Machine-learning estimates, not calculations

| crystal | theory | remark | result |
|---|---|---|---|
| tetragonal Ti4O5(101)/tetragonal Hf3Si2(110) | estimated r2SCAN+rVV10 | - | work of separation (WoS) 3.75 J m⁻² |
| rhombohedral Bi(01-12)/orthorhombic KO(010) | estimated r2SCAN+rVV10 | this method failed a lab check: work of separation | work of separation (WoS) 0.4 J m⁻² |
| Pm-3m Ti3AlN(110) on Fm-3m NdS(100) | estimated r2SCAN+rVV10 | - | work of separation (WoS) 2.41 J m⁻² |
| cubic YSe(100)/tetragonal Co2B(101) | estimated r2SCAN+rVV10 | - | work of separation (WoS) 2.68 J m⁻² |
| P21/c Ca3WO6(10-1) on Cmc21 Sr2Nb2O7(010) | estimated r2SCAN+rVV10 | - | work of separation (WoS) 1.1 J m⁻² |
| cubic ZrO2(111)/tetragonal ZnGeAs2(110) | estimated r2SCAN+rVV10 | - | work of separation (WoS) 0.56 J m⁻² |
| cubic TmAu(110)/CsCl-type HoMg(110) | estimated r2SCAN+rVV10 | - | work of separation (WoS) 2.05 J m⁻² |
| Fd-3m Ti2C(100) on I4/mmm Ba3In2O6(001) | estimated r2SCAN+rVV10 | this method failed a lab check: work of separation | work of separation (WoS) 2.82 J m⁻² |
| cubic CsBr(110)/orthorhombic Cs2P3(100) | estimated r2SCAN+rVV10 | - | work of separation (WoS) 0.22 J m⁻² |
| face-centered cubic Ag(100)/rhombohedral NaScO2(10-14) | estimated r2SCAN+rVV10 | this method failed a lab check: work of separation | work of separation (WoS) 0.61 J m⁻² |
| Pm-3m YZn(100) on Pnma YAlO3(001) | estimated r2SCAN+rVV10 | this method failed a lab check: work of separation | work of separation (WoS) 1.62 J m⁻² |
| cubic SrTe(100)/orthorhombic AlGaN2(100) [wurtzite (11-20)] | estimated r2SCAN+rVV10 | - | work of separation (WoS) 0.58 J m⁻² |
| β-Ta2N(0001)/tetragonal WSi2(001) | estimated r2SCAN+rVV10 | - | work of separation (WoS) 4.91 J m⁻² |
| P63/mmc Hf(0001) on F-43m InP(111)A | estimated r2SCAN+rVV10 | this method failed a lab check: work of separation | work of separation (WoS) 2.89 J m⁻² |
| L12 ThRh3(100)/TiAl3-type NbGa3(001) | estimated r2SCAN+rVV10 | - | work of separation (WoS) 4.49 J m⁻² |
| V(110) on top of Ta2Si(101) (CuAl2 type) | estimated r2SCAN+rVV10 | this method has passed no lab check, and failed one on pairs that react | interfacial cleavage energy 4.92 J m⁻² |
| P6/mmm SrPd5(10-10) on Pm-3m NdCd(100) | estimated r2SCAN+rVV10 | - | work of separation (WoS) 4.12 J m⁻² |
| cubic YbHg(110)/rhombohedral Ca2PI(0001) | estimated r2SCAN+rVV10 | this method failed a lab check: work of separation | work of separation (WoS) 0.43 J m⁻² |
| tetragonal BaTe3(001)/trigonal La2O2S(01-11) | estimated r2SCAN+rVV10 | - | work of separation (WoS) 0.32 J m⁻² |
| orthorhombic PtF4(110)/cubic BP(111)B | estimated r2SCAN+rVV10 | - | work of separation (WoS) 3.75 J m⁻² |
| bct In(101)/hexagonal Zr3Al3C5(0001) | estimated r2SCAN+rVV10 | - | work of separation (WoS) 1.78 J m⁻² |
| Tl(0001) on MoO3(100) (molybdite structure) | estimated r2SCAN+rVV10 | this method failed a lab check: a work of adhesion's change between two substrates | interfacial cleavage energy 0.79 J m⁻² |
| tetragonal ZnCN2(100)/monoclinic Al2O3(100) | estimated r2SCAN+rVV10 | - | work of separation (WoS) 0.56 J m⁻² |
| P63/mmc GaSe(0001) on R3m KNO3(11-20) | estimated r2SCAN+rVV10 | - | work of separation (WoS) 0.19 J m⁻² |